Machine-learning estimates, not calculations

According to estimated r2SCAN+rVV10, RuAl(110) on ZnWO4(010) (wolframite structure) (remark: this method failed a lab check: a work of adhesion's change between two substrates) has a work of separation of 1.2 J m⁻².
At the estimated r2SCAN+rVV10 level, Pm-3m NbIr3(100) on P63/mmc Ti2GaC(0001) shows a work of separation of 6.5 J m⁻².